Estimated by a model fitted to DFT

1. ordered Hf$_{0.5}$Zr$_{0.5}$O$_{2}$ (space group Pc, monoclinic), Mn$_\text{Zr}$–V$_\text{O}$ complex, ordered alloy structure: ML-estimated HSE E$_{b}$ for Mn$_\text{Zr}$ (q = +1) + V$_\text{O}$ (q = +2) ⇌ (Mn$_\text{Zr}$-V$_\text{O}$) (q = +3) (positive means attraction) 0.33 eV